Estimates, from a fitted model

For each compound: ML-estimated thermal conductivity [W m⁻¹ K⁻¹]; ML-estimated modulus of compression [GPa]; ML-estimated shear modulus G [GPa]
Ge3As2 = 6.7, 49.7, 36
BaCr2Se4 = 1.5, 55, 26
Cs3Bi2I6Br3 = 0.20, 12.3, 6.8
Ba1.008Mg0.984Fe0.0037Cr0.0013Mn0.003C2O6 = 3.1, 69, 32
Li3Ag2Br5 = 0.68, 27.8, 10
BeAl1.99S0.01O4 = 29, 243, 160
P-3m1 TmAgS2 = 1.2, 66, 25
KNdMo2O8 = 2.6, 65, 27
BeGeSb2 = 21, 61, 37
KBeSb = 9, 31.2, 23
Sc2Ag2GePbS7 = 0.67, 56, 25
Li2Sm2B2O7 = 1.8, 102, 50
Fe0.88Tm1.12Si2O7 = 4.6, 143, 71
K5P3Sn = 1.1, 21.8, 10
Rb4PbO4 = 1.0, 31.4, 12
Si0.9Ge0.1F4 = 2.3, 10.4, 10
Cs3Bi7S12 = 0.58, 26.3, 16
Y0.37Zr0.63 = 12, 64, 30
Y2SnN2O2 = 4.6, 148, 69
HfSe5 = 3.4, 27.5, 13
Zr2Cd3Se7 = 1.0, 47.6, 19
ReI4 = 1.0, 14.1, 7.8
Pb0.9Sn0.1S = 1.1, 50, 28
In2CoAs2 = 11, 70, 34
LiY0.3Lu0.7F4 = 3.9, 85, 36
Nd0.3Zr0.7MnO3 = 2.1, 157, 74
EuEr0.8La1.2O4 = 1.9, 111, 54
MgBi2O4 = 2.2, 59, 33
Ca4.91Nd0.09P3O12F = 2.0, 96, 44
YIO = 3.5, 37.8, 24
Cd0.7Zn0.3S = 5.6, 64, 21
CaY2PtO5 = 2.5, 156, 67